Rough figures, taken from calculations and perturbed at random

Q: What does approximate HSE06 give for the nearest-neighbour configuration of an extra H atom between lattice sites and an empty Ge lattice site in quartz-type GeO2 (remark: v_Ge–H_i can rearrange into a lower defect; v_Ge can rearrange into a lower defect)?
A: The pair binding energy for a Fermi level at mid-gap is 2.22 eV.

Q: What does approximate r2SCAN give for P atom at an interstitial site in the +5 charge state in SnO2 in P42/mnm (rutile) (remark: r2SCAN's barrier changed by +0.60 eV from the smaller supercell to the larger, so it may not be converged in the cell's size)?
A: The rate-limiting migration barrier (along [0 0 1]) is 1.59 eV.

Q: What does approximate HSE06 give for the C_Si-H_i complex in 3C-SiC?
A: The binding energy (positive if they attract) (C_Si(0) + H_i(+1) + e⁻ → C_Si–H_i(0)) is 2.31 eV.

Task: estimate the approximate HSE06 result for the 1NN complex of Zn substituting for Ga with the Fe-on-Ga substitution in hexagonal GaN.
Answer: binding energy when E_F lies at mid-gap 0.27 eV